A fitted model's guesses for real and hypothetical materials (not calculations).

cubic Ag(110) grown on cubic BaZrO3(100) was studied in ML-r2SCAN+rVV10 (remark: this method failed a lab check), where its separation work equals 1.03 J m-2.
Cu5Cr2O2(PO4)4 in C2 was studied in ML-DFT-r2SCAN, where its effective mass of electrons equals 10.7 mₑ.
MgReO3 (magnesium rhenium oxide) in Cmcm was studied in ML-DFT-r2SCAN, where its r2SCAN electronic dielectric constant equals 6.54.
Ce on Ga's site in Ga3AlO6 in P-1 (in the growth that favours it most) was studied in ML-r2SCAN with HSE06 band edges (remark: further charges may be stable), where its defect formation energy at mid-gap equals 1.37 eV.